Calculated results with some random noise added

We ran approximate HSE06 on La at a site normally held by Al paired with Ti occupying one Al site at nearest-neighbour distance in sapphire (Al2O3) and found that its energy of the +3/+2 transition above the valence band top is 0.1 eV.